ML estimates for known or invented materials (not simulated directly)

orthorhombic Bi₂TeO₆(110) on trigonal BaMg₂As₂(101̄1)
functional: ML-r2SCAN+rVV10
remark: this method failed a lab check
work of separation: 1.57 J/m²

orthorhombic CaAg(010) on hexagonal C(0001)
functional: ML-r2SCAN+rVV10
remark: this method failed a lab check
work of separation: 0.75 J/m²

trigonal SiO₂(011̄1) on orthorhombic PtSi(011), lattice match 4
functional: ML-r2SCAN+rVV10
remark: this method failed a lab check
work of separation: 1.83 J/m²

orthorhombic YSi(010) on hexagonal Pd₂Si(112̄1)
functional: ML-r2SCAN+rVV10
remark: this method failed a lab check
work of separation: 2.47 J/m²

Pm-3m AuZn(110) on Pmc21 ScAlN2(110) [wurtzite (10-10)]
functional: ML-r2SCAN+rVV10
remark: this method failed a lab check
work of separation: 1.78 J/m²

rhombohedral RbIO₃(112̄0) on cubic SrS(100), lattice match 2
functional: ML-r2SCAN+rVV10
remark: this method failed a lab check
work of separation: 0.40 J/m²

tetragonal ZrSiO₄(110) on tetragonal TaAs(103)
functional: ML-r2SCAN+rVV10
remark: this method failed a lab check
work of separation: 0.77 J/m²

hexagonal SrAg₅(101̄0) on trigonal La₂O₃(0001)
functional: ML-r2SCAN+rVV10
remark: this method failed a lab check
work of separation: 0.83 J/m²

cubic SiC₂N₄(100) on cubic HfO₂(111)
functional: ML-r2SCAN+rVV10
remark: this method failed a lab check
work of separation: 1.52 J/m²

cubic LaSn₃(100) on HfO₂(110) [Pca2₁]
functional: ML-r2SCAN+rVV10
remark: this method failed a lab check
work of separation: 1.40 J/m²

tetragonal MnPt(110) on tetragonal BaTiO₃(210)
functional: ML-r2SCAN+rVV10
remark: this method failed a lab check
work of separation: 1.64 J/m²

hexagonal BaAg₅(101̄0) on tetragonal NbBO₄(110)
functional: ML-r2SCAN+rVV10
remark: this method failed a lab check
work of separation: 1.13 J/m²

SiC(110) [F4̄3m] on tetragonal AgGaTe₂(110)
functional: ML-r2SCAN+rVV10
remark: this method failed a lab check
work of separation: 1.38 J/m²

tetragonal BiOCl(001) on rhombohedral Ba₃V₂O₈(0001)
functional: ML-r2SCAN+rVV10
remark: this method failed a lab check
work of separation: 0.24 J/m²

P63/mmc Ti(0001) on Pm-3m ZrIr3(111)
functional: ML-r2SCAN+rVV10
remark: this method failed a lab check
work of separation: 5.81 J/m²

tetragonal In(110) on K₂P₃(111) [Fmmm]
functional: ML-r2SCAN+rVV10
remark: this method failed a lab check
work of separation: 0.50 J/m²